# Approximate values from a learned model for possibly hypothetical materials (not calculations)

When Sc6MnNi (space group R3m) is calculated with ML-r²SCAN, the reflectivity at 633 nm is 50 %.
We ran ML-r2SCAN+rVV10 shifted to the HSE06 gap on Cs2Hf(BO3)2 (space group R-3m, rhombohedral) and found that its birefringence at 589 nm is 0.08.